## magnesium selenide (100) covered by calcium cyanamide (01-12)
ML-r2SCAN+rVV10 with HSE06 band edges results
valence offset (film less substrate): -1.41 eV

## amorphous Sr61Y26Si13 oxynitride with 19% N
ML-DFT-r2SCAN results
remark: a learned potential made the glass
static dielectric constant: 15.4

## amorphous Zn14Te86
ML-r2SCAN+rVV10 results
remark: a learned potential made the glass
formation energy: 0.00 eV/atom

## amorphous Si58Sr26Ni8Zr8 oxynitride with 49% N
ML-r2SCAN+rVV10 results
remark: a learned potential made the glass
Young's modulus: 105 GPa